Predictions of a model fitted to DFT for known or invented materials.

Crystal & Theory & Remark & Mean bond length [angstrom] \\
\hline
amorphous Si$_{0.186}$B$_{0.567}$N$_{0.247}$:H (3 at.% H, 2.748 g/cm3) & ML-r2SCAN+rVV10 & a learned potential made the glass & 1.768 \\
amorphous C66Zr34 at 2.563 g/cm³ & ML-r2SCAN+rVV10 & a learned potential made the glass & 1.967 \\